# Predictions of a model fitted to DFT (not first-principles results)

We ran ML-DFT-r2SCAN on ordered Ba0.5Sr0.5Mg0.5Zn0.5 (P4mm) and found that its stiffness matrix element C33 is 32 GPa. We ran ML-DFT-r2SCAN on TiPtAu (I4mm) and found that its stiffness matrix element C66 is 129.7 GPa. When MgMnCd2Te2S2 (P1) is calculated with ML-DFT-r2SCAN, the minimum lattice contribution to the thermal conductivity is 0.445 W m⁻¹ K⁻¹. When ordered PdIn0.5Ga2Al1.5 (P-4m2) is calculated with ML-DFT-r2SCAN, the 700–1350 nm absorption cross section per volume of a sphere in water in the small-particle limit is 2.99 μm²/μm³. When Pd8NiIn2 (C2/m) is calculated with ML-DFT-r2SCAN, the imaginary part of the interband dielectric function at 1.25 eV is 34.4. We ran ML-DFT-r2SCAN on Y4Pt3 (R-3c) and found that its unscreened Drude ħω_p is 2.41 eV. When TlSnN (P63/mmc) is calculated with ML-DFT-r2SCAN, the tensile modulus is 36.1 GPa. When a ZrN (100) contact to rhombohedral LaAlO3 (01-12) is calculated with ML-r2SCAN+rVV10 with HSE06 band edges (remark: this method failed a lab check), the Schottky barrier Φp is 3.82 eV.